Machine-learning estimates for known or invented materials:

Task: estimate the ML-r²SCAN+rVV10 result for Tl(0001) on top of VN(110) (remark: this method failed a lab check).
Answer: work of separation W_sep 1.46 J m⁻²